# Approximate values from a learned model for possibly hypothetical materials

ML-DD-RSH-CAM run on Al2 Ca4 O11 Si2 [C2], O vacancy (remark: further charges may be stable) finished: (+/0) CTL above the VBM = 5.55 eV
ML-r²SCAN+rVV10 with HSE06 band edges run on Cu2MoS4 [P-42m], Co on Cu's site (remark: further charges may be stable) finished: (+/0) CTL above the VBM = 0.33 eV
ML-r²SCAN+rVV10 with HSE06 band edges run on Ba1 S3 [P4̄2₁m], H interstitial defect (remark: further charges may be stable) finished: (+/0) CTL above the VBM = 0.86 eV
ML-r²SCAN+rVV10 with HSE06 band edges run on Se1 Te1 Zn2 [R3m], antisite Se on the Zn sublattice (remark: further charges may be stable) finished: (+/0) CTL above the VBM = 0.20 eV